Estimates, from a fitted model

Cr2LiO4 has a room-temperature ML-estimated formation energy of -2.33 eV per atom.

HgSb has a room-temperature ML-estimated formation energy of 0.02 eV per atom.

AlFe2Zr (Fm-3m) has a room-temperature ML-estimated formation energy of -0.39 eV per atom.

Li9Te5Tl has a room-temperature ML-estimated formation energy of -1.00 eV per atom.

Se3Tl2 has a room-temperature ML-estimated formation energy of -0.19 eV per atom.

Mn2Zn11 has a room-temperature ML-estimated formation energy of -0.06 eV per atom.

Eu2Si5N7.98S0.02 has a room-temperature ML-estimated formation energy of -1.40 eV per atom.

F12GeK2NiSn has a room-temperature ML-estimated formation energy of -2.67 eV per atom.

CH4As2O has a room-temperature ML-estimated formation energy of -0.14 eV per atom.

In1.86Pd0.14 has a room-temperature ML-estimated formation energy of -0.08 eV per atom.

LaMn has a room-temperature ML-estimated formation energy of 0.04 eV per atom.

B6Lu23 (Fm-3m) has a room-temperature ML-estimated formation energy of -0.29 eV per atom.

NOSe2Y3 has a room-temperature ML-estimated formation energy of -2.52 eV per atom.